Estimated by a model fitted to DFT

We ran estimated r²SCAN+rVV10 on Mo₂B(101) (I4/mcm) on TiSe₂(0001) (P3̄m1) and found that its work of separation per unit area is 1.84 J/m2.